Estimated by a model fitted to DFT

surrogate HSE06 gives the Al_Hf–N_i complex in monoclinic HfO2 [P21/c] (remark: shallow levels aren't counted) a transition level above valence band (-2/-4) of 4 eV. estimated HSE06 gives the Be_C–In_C complex in 4H-SiC (remark: shallow levels aren't counted) a transition level above valence band (0/-1) of 1.51 eV.